Machine-learning estimates, not calculations

{"formula": "Nb3B4(001) (Immm) on top of YB2(10-11) (P6/mmm)", "xc": "ML-estimated r2SCAN+rVV10", "W_sep [J m-2]": 3.59}